* Li1 N1 Zr4 in P-42c, no. 112, neutral vacancy on the nitrogen sublattice (V_{N}), N-rich: ML-r2SCAN formation energy 4.29 eV
* Mo3 Na1 Te3 in P63/m, no. 176, neutral vacancy on the tellurium sublattice (V_{Te}), Te-rich: ML-r2SCAN+rVV10 formation energy 2.75 eV